Estimated by a model fitted to DFT

{"formula": "α-quartz SiO₂", "case": "Hf_Si-Nb_Si complex", "xc": "ML-predicted hybrid DFT (HSE06)", "binding energy (energy released on pairing) for Hf_Si⁰ + Nb_Si¹⁻ → (Hf_Si–Nb_Si)¹⁻ [eV]": 0.64}
{"formula": "β-Si₃N₄", "sg": "No. 176", "case": "Sb interstitial migration, 1- charge state", "xc": "surrogate hybrid DFT (HSE06)", "migration barrier [eV]": 0.3}
{"formula": "diamond-cubic Ge", "sg": "No. 227", "case": "Cl_Ge-Feᵢ complex", "xc": "estimated hybrid DFT (HSE06)", "remark": "shallow levels aren't counted", "E(1+/2+) - E_VBM [eV]": 0.15}
{"formula": "hexagonal BN", "case": "N_B-P_B complex", "xc": "ML-hybrid DFT (HSE06)", "binding energy (energy released on pairing) for N_B¹⁻ + P_B¹⁻ → (N_B–P_B)²⁻ [eV]": 1.64}
{"formula": "4H-SiC", "sg": "P63mc", "case": "Be on Si's site next to Te on C's site", "xc": "ML-hybrid DFT (HSE06)", "binding energy (energy released on pairing) for Be_Si²⁻ + Te_C²⁺ → (Be_Si–Te_C)⁰ [eV]": 3.5}
{"formula": "α-GaN", "case": "Fᵢ-Gaᵢ complex", "xc": "ML-predicted hybrid DFT (HSE06)", "binding energy (energy released on pairing) for Fermi level in the middle of the gap [eV]": 2.25}
{"formula": "bixbyite In2O3", "sg": "Ia-3", "case": "Nb on In's site next to P on O's site", "xc": "ML-predicted hybrid DFT (HSE06)", "binding energy (energy released on pairing) for Nb_In²⁺ + P_O¹⁻ → (Nb_In–P_O)¹⁺ [eV]": 1.25}
{"formula": "HfO2", "sg": "Pca21", "case": "Ca on Hf's site next to S on O's site", "xc": "surrogate hybrid DFT (HSE06)", "binding energy (energy released on pairing) for Ca_Hf⁰ + S_O⁶⁺ → (Ca_Hf–S_O)⁶⁺ [eV]": 2.43}
{"formula": "diamond cubic Si", "sg": "Fd-3m", "case": "Ag on Si's site next to interstitial Cu", "xc": "ML-predicted hybrid DFT (HSE06)", "binding energy (energy released on pairing) for Fermi level at the conduction band minimum [eV]": 1.25}
{"formula": "alpha-Al2O3", "sg": "R-3c", "case": "Y on Al's site next to Zr on Al's site", "xc": "ML-estimated hybrid DFT (HSE06)", "binding energy (energy released on pairing) for Fermi level at the valence band maximum [eV]": -0.09}
{"formula": "monoclinic ZrO₂", "case": "C_Zr-Ge_Zr complex", "xc": "estimated hybrid DFT (HSE06)", "remark": "shallow levels aren't counted", "E(4-/2-) - E_VBM [eV]": 4.46}
{"formula": "wurtzite ZnO", "sg": "No. 186", "case": "Cu interstitial migration, 2+ charge state", "xc": "surrogate hybrid DFT (HSE06)", "migration barrier [eV]": 0.65}
{"formula": "C", "sg": "No. 227", "case": "Cr_C-O_C complex", "xc": "ML-estimated hybrid DFT (HSE06)", "remark": "shallow levels aren't counted", "E_CBM - E(2-/1-) [eV]": 0.45}
{"formula": "cuprite (Cu₂O)", "case": "Sn_Cu-Niᵢ complex", "xc": "estimated hybrid DFT (HSE06)", "binding energy (energy released on pairing) for Sn_Cu¹⁻ + Niᵢ⁰ → (Sn_Cu–Niᵢ)¹⁻ [eV]": 0.4}
{"formula": "cubic Y2O3", "sg": "Ia-3", "case": "Al on Y's site next to Nb on Y's site", "xc": "ML-predicted hybrid DFT (HSE06)", "binding energy (energy released on pairing) for Al_Y⁰ + Nb_Y²⁺ → (Al_Y–Nb_Y)²⁺ [eV]": 0.5}
{"formula": "β-Ga₂O₃", "sg": "No. 12", "case": "Hf_Ga-Ta_Ga complex", "xc": "ML-predicted hybrid DFT (HSE06)", "remark": "shallow levels aren't counted", "E(2+/3+) - E_VBM [eV]": 2.97}